| Crystal | Symmetry | Functional | Remark | Result |
|---|---|---|---|---|
| LaSb5O12(10-14) [R-3m] covered by Nb3B2(100) [P4/mbm] | - | ML-r2SCAN+rVV10 with HSE06 band edges | this method failed a lab check | electron barrier height 1.1 eV |
| amorphous Li26.4Ba18.9Mg12O39.7N3 | - | ML-r2SCAN+rVV10 | a learned potential made the glass | Young's modulus (Y) 56 GPa |
| amorphous germanium-antimony-tellurium-sulfur (14 at.% Ge, 30 at.% Sb, 49 at.% Te and 7 at.% S) | - | ML-r2SCAN+rVV10 | a learned potential made the glass | mass density 5.6 g/cc |
| rhombohedral CaMn(NO3)2 | R-3, rhombohedral | ML-r2SCAN+U | - | hole eff. mass 7 m0 |
| AgTlZrTe3 | P21/m | ML-r2SCAN+rVV10 | - | hole eff. mass 0.4 m0 |
| orthorhombic Ba2SrP3F3 | P222_1, orthorhombic | ML-r2SCAN | - | predicted band gap 0.7 eV |
| amorphous Ti0.7Ca0.3O1.7/gallium nitride gate stack | - | ML-r2SCAN with hybrid band edges | a learned potential made the glass; this method failed a lab check | electron tunneling barrier 1.0 eV |
| hexagonal RaB12O19 | P6_3mc, hexagonal | ML-r2SCAN | without LO-TO splitting | maximum zone-center phonon frequency (no LO-TO splitting) 1522 cm^-1 |
| TaMnGa | Imma | ML-r2SCAN | - | electrical resistivity at 300 K 66 μΩ-cm |
| Gd2Hf20Sn2MoO47 | Pnnn | ML-r2SCAN | - | modulus of rigidity (G) 89 GPa |
| orthorhombic YMg2TiSi2Ni3 | Pnma, orthorhombic | ML-r2SCAN | - | formation enthalpy -0.5 eV/atom |
| LaRh3 on ZnSe(110) | - | ML-r2SCAN | - | γ_int -0.6 J/m2 |